ML estimates for known or invented materials

We ran ML-r2SCAN+rVV10 on CaZnSnO4 [P6_3mc, #186] and found that its formation energy from the elements is -2.21 eV/atom. When Ca2TaAlV4O8 [I23] is calculated with ML-DFT (r2SCAN), the formation energy from the elements is -2.58 eV/atom. We ran ML-DFT (r2SCAN) on AgAuSe2 [P2_1/c, #14] and found that its formation energy from the elements is -0.08 eV/atom. When La3MoO7 [Cmcm, #63] is calculated with ML-r2SCAN+U, the formation energy from the elements is -3.29 eV/atom. When Ba3SiBi4Pt4Se12 [Cmm2] is calculated with ML-r2SCAN+rVV10, the formation energy from the elements is -0.92 eV/atom. We ran ML-hybrid DFT (HSE06) on Ag2CoS4 [I4_1/amd, #141] and found that its formation energy from the elements is -0.15 eV/atom. When ordered Hf0.25Zr0.75Te2O6 [P4mm, #99] is calculated with ML-r2SCAN+rVV10, the formation energy from the elements is -1.97 eV/atom. We ran ML-DFT (r2SCAN) on Y2Al3 [Cmcm] and found that its formation energy from the elements is -0.49 eV/atom. We ran ML-DFT (r2SCAN) on CrNi5Ir2Pt2 [R3, #146] and found that its formation energy from the elements is -0.05 eV/atom. We ran ML-r2SCAN+rVV10 on CoNb2Se6 [P-1, #2] and found that its formation energy from the elements is -0.73 eV/atom. We ran ML-DFT (r2SCAN) on Li2CdNiSb2 [I-42m, #121] and found that its formation energy from the elements is -0.35 eV/atom. We ran ML-DFT (r2SCAN) on Zr3Ta3NbGaN2 [R3m, #160] and found that its formation energy from the elements is -0.85 eV/atom. When MgNiCuIn [F-43m, #216] is calculated with ML-DFT (r2SCAN), the formation energy from the elements is -0.14 eV/atom. We ran ML-r2SCAN+rVV10 on C13H15CuCl2N5 [P-1] and found that its formation energy from the elements is -0.09 eV/atom. When Th2Zr4Nb2NiO12 [P-3m1, #164] is calculated with ML-DFT (PBEsol), the formation energy from the elements is -2.96 eV/atom. When LiMg4CoF12 [P-4c2, #116] is calculated with ML-DFT (r2SCAN), the formation energy from the elements is -3.39 eV/atom.